Machine-learning estimates for real and hypothetical materials (not simulated directly).

ML-r2SCAN gives Sr2Pd3SnGe4 (Pm-3n) an interband ε_2 at 1.25 eV of 24.7. ML-r2SCAN gives Ti2Mn3GaCo3Si4 (P3m1) an interconnect figure of merit ρλ of 49.2 ×10⁻¹⁶ Ω m². ML-r2SCAN+U gives O32RuSr16V7 (No. 8) an E-modulus of 163 GPa. ML-r2SCAN+rVV10 shifted to the HSE06 gap predicts that Br2FLa2N (No. 72) has a direct absorption edge (α = 10 μm⁻¹) of 4.94 eV. ML-r2SCAN gives CaGaS4Sc (No. 74) a ρ_calc of 3.08 g/cc. ML-r2SCAN+rVV10 and r2SCAN gives AgIn5S4Se4 (No. 111) a largest effective e_31 of a substrate-clamped film of 0.302 C m⁻². ML-r2SCAN gives Ca4In8Pd (No. 123) a solar absorptance of an opaque sample of 27.9 %. ML-r2SCAN shifted to the HSE06 gap gives CdF5Tl3 (No. 140) a birefringence in the long-wavelength limit of 0.0173.